Output of a DFT surrogate for known or invented materials (not first-principles results):

Ta4GePdSe12 (space group No. 12) was studied in ML-r2SCAN+rVV10, where its predicted energy gap equals 0.00 eV.
Within ML-r2SCAN+rVV10, amorphous Hf56Ge27W17 oxide (remark: a learned potential made the glass) is found to have a volumetric mass density of 7.04 g/cc.
CrW2V3 (100) (space group No. 65) was studied in ML-r2SCAN, where its specific surface energy equals 2.91 J m-2.
A neutral C vacancy in Sc4CBiSb (space group Cmcm) (C-rich) was studied in ML-PBEsol, where its defect formation enthalpy ΔH_f equals 1.90 eV.
glassy Ga31Ge9Te44Se16 was studied in ML-r2SCAN with HSE06's shift (remark: a learned potential made the glass; this method failed a lab check), where its predicted optical gap E_opt from Tauc extrapolation equals 0.95 eV.
Within ML-r2SCAN, the (100) surface of Pb2O(CO3) (space group P212121) is found to have a specific surface energy of 0.28 J m-2.
Within ML-r2SCAN+rVV10, NaCs7Si8 (201) (space group No. 205) is found to have a specific surface energy of 0.32 J m-2.
the Pt(001)–ThO2(111) (fluorite structure) interface was studied in ML-r2SCAN+rVV10 (remark: this method failed a lab check), where its W_sep equals 1.45 J m-2.
Cr2In2La4O4Te (space group No. 139) was studied in ML-HSE06, where its enthalpy of formation equals -2.17 eV per atom.
Within ML-r2SCAN with HSE06 band edges, Hf3Ge2 on GaN(0001) (remark: this method failed a lab check) is found to have an electron Schottky barrier of 0.43 eV.
Zr at infinite dilution in Mo was studied in ML-r2SCAN, where its heat of solution ΔH_sol from the pure element equals -0.18 eV.
Within ML-r2SCAN, Cu5Si2S (space group P21/m) is found to have a shear modulus of 34.3 GPa.
Within ML-r2SCAN+rVV10, Ra6Ca6Sb3P4Se3 (space group C2/m) is found to have a predicted energy gap of 0.00 eV.
Pt8Cu2Mg (space group No. 25) was studied in ML-r2SCAN, where its intraband plasma frequency equals 4.05 eV.
Within ML-r2SCAN, TaHf2Mg3N6 (021) (space group No. 12) is found to have a WF of 2.62 eV.
V2CsP5O16 (space group No. 7) was studied in ML-r2SCAN+U, where its hole effective mass equals 16.5 mₑ.
Within an ML model of the study of adsorption in HSE06+D4 (starting from r2SCAN's structures), the (001) surface of Cs2Th(NO3)6 (space group P21/c) is found to have a HSE06-D4 adsorption energy of H2O of -0.86 eV.
Within ML-r2SCAN, Al3Rh2Lu (space group No. 191) is found to have a room-temperature resistivity of 22.1 micro-ohm cm.
a Fd-3m ZrW2(111)/P63/mmc MoS2(0001) stack was studied in ML-r2SCAN+rVV10 with HSE06 band edges (remark: this method failed a lab check), where its electron Schottky barrier equals 0.63 eV.
Sr(O2)5 (space group P4/mcc) was studied in ML-PBEsol, where its ion-clamped dielectric constant equals 4.84.
Within ML-r2SCAN with HSE06's shift, amorphous Al76Ti24 oxide (remark: a learned potential made the glass; this method failed a lab check) is found to have a predicted optical gap E_opt from Tauc extrapolation of 4.34 eV.
Within ML-PBEsol, PdGa3In2Sc12 (space group No. 25) is found to have a room-temperature resistivity of 147 micro-ohm cm.
P vacancy in Li2AsP (space group P21/c) was studied in ML-HSE06 (remark: further charges may be stable), where its (0/-) charge transition level above the VBM equals 0.89 eV.
Rh at infinite dilution in body-centered tetragonal In was studied in ML-r2SCAN, where its heat of solution ΔH_sol from the pure element equals -0.12 eV.